Estimates from a network trained on simulations for possibly hypothetical materials

According to ML-r2SCAN with HSE06 band edges, the point defect $\mathrm{S_{F}}$ in Mg$_{5}$O$_{4}$(OH)F [P$\bar{3}$m1] (remark: further charges may be stable) has a transition level above valence band (+1/0) of 1.9 eV.
According to ML-r2SCAN with HSE06 band edges, the point defect $\mathrm{V_{Si}}$ in Zn$_{2}$SnSiP$_{4}$ [I$\bar{4}$] (remark: further charges may be stable) has a transition level above valence band (+1/0) of 0.4 eV.